{"compound": "tetragonal Ti5TaSn2", "space_group": "No. 115", "system": "Sn_Ta + Ta_Sn antisite pair, charge: 0", "method": "ML-r²SCAN", "energy cost of swapping two nearby atoms [eV]": 0.27}
{"compound": "Hg4TeSe3", "space_group": "P-43m", "system": "Te and Hg on each other's sites, charge: 0", "method": "ML-r²SCAN+rVV10", "energy cost of swapping two nearby atoms [eV]": 2.49}
{"compound": "tetragonal MnCoPt6", "space_group": "No. 123", "system": "Pt_Mn + Mn_Pt antisite pair, charge: 0", "method": "ML-r²SCAN", "energy cost of swapping two nearby atoms [eV]": 0.34}
{"compound": "orthorhombic CaYCu4", "space_group": "No. 44", "system": "Ca_Y + Y_Ca antisite pair, charge: 0", "method": "ML-r²SCAN", "energy cost of swapping two nearby atoms [eV]": -0.01}
{"compound": "La6CP2", "space_group": "P21/c", "system": "La and P on each other's sites, charge: 0", "method": "ML-r²SCAN", "energy cost of swapping two nearby atoms [eV]": 3.53}
{"compound": "tetragonal Al4Si", "space_group": "No. 139", "system": "Si_Al + Al_Si antisite pair, charge: 0", "method": "ML-r²SCAN", "energy cost of swapping two nearby atoms [eV]": 0.30}
{"compound": "orthorhombic MoW2Ge2", "space_group": "No. 67", "system": "Ge_W + W_Ge antisite pair, charge: 0", "method": "ML-r²SCAN", "energy cost of swapping two nearby atoms [eV]": 1.85}
{"compound": "cubic Ta3Au2N", "space_group": "No. 213", "system": "Ta_Au + Au_Ta antisite pair, charge: 0", "method": "ML-r²SCAN", "energy cost of swapping two nearby atoms [eV]": 2.45}
{"compound": "HfOsGa5", "space_group": "P4/mmm", "system": "Ga and Hf on each other's sites, charge: 0", "method": "ML-r²SCAN", "energy cost of swapping two nearby atoms [eV]": 1.76}
{"compound": "tetragonal ordered MgS0.6Se0.4", "space_group": "No. 119", "system": "Mg_S + S_Mg antisite pair, charge: 0", "method": "ML-r²SCAN", "energy cost of swapping two nearby atoms [eV]": 7.69}
{"compound": "orthorhombic Ca2Pd3Mn9", "space_group": "No. 63", "system": "Mn_Pd + Pd_Mn antisite pair, charge: 0", "method": "ML-r²SCAN", "energy cost of swapping two nearby atoms [eV]": 0.35}
{"compound": "trigonal ScFe3H4O8", "space_group": "No. 149", "system": "H_Fe + Fe_H antisite pair, charge: 0", "method": "ML-r²SCAN", "energy cost of swapping two nearby atoms [eV]": 1.83}
{"compound": "orthorhombic RuAl6", "space_group": "No. 63", "system": "Al_Ru + Ru_Al antisite pair, charge: 0", "method": "ML-r²SCAN", "energy cost of swapping two nearby atoms [eV]": 1.64}
{"compound": "tetragonal BaIr2BeB", "space_group": "No. 107", "system": "Ba_B + B_Ba antisite pair, charge: 0", "method": "ML-r²SCAN", "energy cost of swapping two nearby atoms [eV]": 5.79}
{"compound": "Hg(OH)2", "space_group": "P-3m1", "system": "H and O on each other's sites, charge: 0", "method": "ML-r²SCAN+rVV10", "energy cost of swapping two nearby atoms [eV]": 3.87}
{"compound": "orthorhombic Mo4Te3", "space_group": "No. 25", "system": "Te_Mo + Mo_Te antisite pair, charge: 0", "method": "ML-r²SCAN", "energy cost of swapping two nearby atoms [eV]": 4.39}